ML estimates for materials that may not exist (not first-principles results):

With ML-r²SCAN+rVV10, we obtain for the (001) face of AgVO$_2$(OH)$_2$ [C2/c, #15] an ionization energy of 6.1 eV.
With ML-r²SCAN, we obtain for Er3Cu2Ga3 [Cmcm] a shear modulus of 50 GPa.
With ML-r²SCAN with HSE06 band edges, we obtain for $\mathrm{V_{P}}$ in gallium(III) phosphide [P4$_2$/mnm, #136] (remark: further charges may be stable) a transition level above valence band (0/-1) of 1.2 eV.
With ML-r²SCAN, we obtain for a VNi$_2$Ga/InP(001) Schottky junction an interface energy of 0.2 J/m².
Calculations on paired Y-on-W and W-on-Y antisites in Y$_2$Hf$_7$TeW$_2$O$_{25}$ [Pbcn, #60] (charge: 0) with ML-r²SCAN yield an energy to exchange two nearby atoms of 2.7 eV.
Calculations on Mg on Dy's site in Dy(IO3)3 [P21/c] with ML-HSE (remark: further charges may be stable; 4f levels left out) yield a transition level above valence band (0/-1) of 0.8 eV.
With ML-r²SCAN, we obtain for the (111) face of Ca$_2$BiTaO$_6$ [P2$_1$/m, #11] a surface energy of 0.8 J/m2.
With ML-r²SCAN+rVV10, we obtain for RbDySb$_2$Te$_5$ [Pnma, #62] a mean lattice thermal conductivity with one isotope of each element at 300 K by the Boltzmann equation in r2SCAN of 0.6 W/(m K).
Calculations on LiZn2ScS4 [P-3m1] with ML-r²SCAN yield a mean lattice thermal conductivity with one isotope of each element at 300 K by the Boltzmann equation in r2SCAN of 5 W/(m K).
With ML-r²SCAN+rVV10, we obtain for K$_3$Sc$_4$Te$_8$ [C2/m, #12] a formation energy of -1.4 eV/atom.
With ML-r²SCAN+rVV10, we obtain for Hf$_{14}$H$_{13}$P$_3$O$_7$ [P$\bar{1}$, #2] a formation energy of -1.6 eV/atom.
With ML-r²SCAN, we obtain for La$_3$Cu$_4$Si$_4$ [Immm, #71] a shear modulus of 59 GPa.
Calculations on Ca$_{15}$NbGe$_3$Te$_{14}$ [P4/mmm, #123] with ML-r²SCAN (remark: without LO-TO splitting) yield a highest zone-center phonon frequency of 231 cm-1.
Calculations on a PtSb/4H-SiC(000$\bar{1}$) Schottky junction with ML-r²SCAN yield an interface energy of 0.9 J/m².
Calculations on a Ti$_3$Sb/Ge(111) Schottky junction with ML-r²SCAN with HSE06 band edges (remark: this method failed a lab check) yield an electron barrier of 0.5 eV.
Calculations on $\mathrm{Re_{Mo}}$ in molybdenum(IV) oxide [R3m, #160] with ML-r²SCAN+rVV10 with HSE06 band edges (remark: further charges may be stable) yield a transition level above valence band (+1/0) of 1.3 eV.
Calculations on Ba5Hg2Rh3 [Cmc21] with ML-r²SCAN yield a predicted band gap of 0.0 eV.
With ML-r²SCAN, we obtain for Hf$_2$Fe$_7$ [C2/m, #12] a formation energy of -0.1 eV/atom.
Calculations on AcSc$_{11}$Ga$_{12}$N$_{24}$ [Pm, #6] with ML-r²SCAN yield a predicted band gap of 2.5 eV.
With ML-r²SCAN+rVV10, we obtain for the (001) face of ZrSi$_2$O$_6$ [Pbcn, #60] a surface energy of 1.5 J/m2.
Calculations on the (101) face of Li$_3$Re$_9$C$_2$Se$_{12}$Br$_4$ [P1, #1] with ML-r²SCAN yield a surface energy of 0.3 J/m2.
With ML-r²SCAN+rVV10 with HSE06 band edges, we obtain for the Pb(111) (Fm$\bar{3}$m)/CuAlSe$_2$(110) (I$\bar{4}$2d) contact (remark: this method failed a lab check) an electron barrier of 1.2 eV.
With ML-r²SCAN, we obtain for matlockite-type lead fluoride iodide an electronic permittivity by r2SCAN of 5.4.
Calculations on C$_{16}$H$_{12}$Ag$_2$Si$_8$ [P$\bar{1}$, #2] with ML-r²SCAN+rVV10 yield a mean electron effective mass of 1.6 m_e.
With ML-HSE06+SOC, we obtain for InP/Ge0.875Sn0.125 on Ge0.9Sn0.1(001) (remark: this method failed a lab check) a hole barrier from the first layer into the second of -1.0 eV.
Calculations on the (111) face of La$_3$GdO [Pm$\bar{3}$m, #221] with ML-r²SCAN+rVV10 yield a surface energy of 1.0 J/m2.
With ML-r²SCAN+rVV10, we obtain for Ta$_2$Ni$_4$Ir$_3$Se [Immm, #71] a formation energy of -0.4 eV/atom.
With ML-r²SCAN+rVV10, we obtain for the Re(10$\bar{1}$0)/ML BiOI contact a unrelaxed work of separation of 0.8 J/m².
With ML-r²SCAN+U, we obtain for LaCaInRuO6 [P42] a formation energy of -2.4 eV/atom.
Calculations on Ce$_5$B$_6$As$_4$Ir$_9$Pd$_6$ [Pm, #6] with ML-r²SCAN (remark: without LO-TO splitting) yield a highest zone-center phonon frequency of 667 cm-1.
With ML-r²SCAN+rVV10, we obtain for the Si(110) (Fd$\bar{3}$m)/PbO(100) (Pbcm) interface (remark: this method failed a lab check) a work of separation of 0.4 J/m².
Calculations on TiPtGe(110) (F$\bar{4}$3m)/SnO$_2$(110) (P4$_2$/mnm) with ML-r²SCAN+rVV10 with HSE06 band edges yield a valence offset (film less substrate) of 2.9 eV.